Properties predicted by machine learning (not calculations).

* Be18Al8Ga2O33 (#162): ML-r2SCAN meta-GGA electron effective mass 0.55 m_e
* RbLiBr2 (Cmcm): ML-r2SCAN+rVV10 electron effective mass 0.38 m_e
* SrLa2Pd3S4 (#122): ML-r2SCAN meta-GGA electron effective mass 0.90 m_e
* GdCrBr6 (C2): ML-r2SCAN+U+rVV10 electron effective mass 4.6 m_e
* Tl2YBiSe4 (#10): ML-r2SCAN+rVV10 electron effective mass 0.218 m_e
* RbKCaF4 (I4mm): ML-r2SCAN+rVV10 electron effective mass 0.57 m_e
* TiVPb4F16 (#25): ML-r2SCAN+U electron effective mass 24.6 m_e
* Na2Al2TiTeO8 (P-1): ML-r2SCAN+U electron effective mass 5.0 m_e
* CaCr4Sn8O22 (#1): ML-r2SCAN+U electron effective mass 0.64 m_e
* CdZnS2 (P3m1): ML-r2SCAN meta-GGA electron effective mass 0.185 m_e
* NiZrWN4 (P-1): ML-r2SCAN meta-GGA electron effective mass 1.22 m_e
* Y(CO3)F (#189): ML-r2SCAN meta-GGA electron effective mass 2.15 m_e
* Ag2CuW2O8 (#2): ML-r2SCAN meta-GGA electron effective mass 9.1 m_e
* LuAl3O6 (#176): ML-r2SCAN meta-GGA electron effective mass 0.43 m_e
* Ba2OI2 (P-3m1): ML-r2SCAN+rVV10 electron effective mass 0.58 m_e
* Pr4N2Te3 (#12): ML-r2SCAN meta-GGA electron effective mass 0.79 m_e